Estimates, from a fitted model

For each compound: ML-estimated Debye temperature [K]; ML-estimated T_m [K]; ML-estimated thermal conductivity [W/(m K)]; ML-estimated formation enthalpy [eV/atom]
Si3 Zr1: 592, 1726, 29.4, -0.56
Ni0.05NaTe2.94S0.06: 149, 656, 0.60, -0.39
Ce₀.₂₂La₀.₇₈: 136, 1083, 9.1, -0.04
As0.58Co0.0309Fe0.3558Ga0.3333 (P63/mmc): 332, 1199, 3.92, -0.28
Ba₀.₁₈₇Sr₀.₆₆₃Ir₄As₁₂: 303, 1604, 3.87, -0.51
Ba₀.₅₅Mo₀.₄₅B₂: 554, 2253, 9.1, -0.36
Ho1 Se3: 204, 1377, 10.6, -1.3
Ag3 Ca2 Pd2: 232, 1101, 82, -0.42
Ag4 Gd3 Mn4: 209, 1174, 11.1, -0.16
Cu₀.₀₅PTe₂.₉₈S₀.₀₂: 137, 552, 1.26, 0.06
TbBaTmO4: 375, 2315, 1.75, -3.7
Co₃H₂CSeO₈: 414, 989, 1.80, -1.3
SrZrCoAs2: 264, 1671, 6.4, -1.0
Eu1 Ga4 Sn12: 195, 649, 13.4, -0.19
P3 Rh4 Se1: 347, 1549, 12.0, -0.68
Cu₂.₉Ag₀.₁SbSe₄: 235, 875, 2.21, -0.22
Heusler InMgPd₂: 243, 1531, 74, -0.69
B12 Eu3 Ge6 Mn6 Tb2: 448, 1715, 4.39, -0.56
ordered Ba₀.₅Ca₁.₅Ge: 260, 1525, 1.18, -0.67
Nb8 P1 (#136): 327, 2161, 10.0, -0.28
Ge3 La1 Ru1: 299, 1526, 20.5, -0.66
AgGe2P3: 344, 1014, 3.79, -0.06
O6 Rh2 W1 (#136): 451, 1807, 9.0, -1.5
As1 La1 Sb1: 239, 1463, 5.4, -1.1
Ta1 Te4 W1: 151, 1450, 2.85, -0.28
Hf1 Nb1 Pt1: 246, 2229, 9.3, -0.73
HfIrSi₀.₉₂B₀.₀₈: 319, 2427, 6.2, -1.1
Mn1 Rh2 Se2: 247, 1253, 5.0, -0.44
SrSiAs: 294, 1528, 5.4, -0.79
B1 Fe1 Ta1: 530, 2437, 19.7, -0.59
Au1 Bi1 Ho1: 186, 1483, 1.75, -0.75
P3 Ru1 Si3: 580, 1579, 11.0, -0.49